Estimates, from a fitted model

# ML-estimated forbidden gap [eV]; ML-estimated melting temperature [kelvins]; ML-estimated high-frequency dielectric constant; ML-estimated atomic volume Ω [Å^3]
Cu2ZnSnS3Se: 1.4 1232 7.7 21
Cs0.98K0.02Tl0.84Cl3 [Fm-3m, #225]: 2.5 699 3.4 33
Zn2Sb2S3O2: 2.4 1047 6.2 20
CsYSe2: 3.2 1715 5.0 32
MgCr1.96Rh0.04O4: 2.9 2569 4.1 10.3
Eu2Sn2O5: 1.5 1640 5.6 15.9
VC18O2F15: 2.1 570 2.8 12.5
SrAg2SnSe4: 1.2 1111 7.5 27
Cs0.15K0.85AlSi3O8: 7.5 1581 2.3 14.2
Al0.95Ga0.05N: 5.9 2577 4.2 10.5
Li0.5Mg0.5Ge0.91Ga1.09N3: 3.6 1745 4.6 11.5
RbPrS0.1Se1.9: 2.8 1590 5.0 32
Cd0.2Ga0.8Sb0.85Te0.15: 0.71 947 14 29
BaSiSnO5 [C2/c, #15]: 4.7 1889 3.2 14.0
CuPrBiO4: 1.6 1527 6.3 13.9
Rb0.97Cs0.03NaS: 3.2 1094 3.3 28
Al0.4Ga0.6As [F-43m]: 1.9 1482 10 23
Eu(AlTe2)2: 1.9 1288 6.6 33
ScSiTe3: 0.9 1237 10 30
Cs2SnBr3Cl3: 3.5 773 3.0 33
K2Mg2S2.76Se0.24O12: 7.1 1070 2.4 13.1
BrPdO: 1.1 798 7.9 19.3
Hg2.9Pt0.1AsS4Br: 2.3 814 6.8 25
RbZn2B3O7: 4.7 1204 2.5 13.0
Cd0.998Bi0.002O: 2.4 1647 5.4 12.9
La4InSbO9: 3.7 1900 4.2 16.2
Sr2AsSbSe5: 1.3 1027 9 28
RuSi0.2Ge0.8: 0.18 1757 28 13.9
P0.95Sb0.05: 0.59 829 11 21
Pr2Fe0.4Pb1.6Se2O3: 1.2 1573 7.7 19.9
GaS0.75Te0.25: 2.2 1171 7.2 24
OMo2S3: 1.9 1451 11 16.7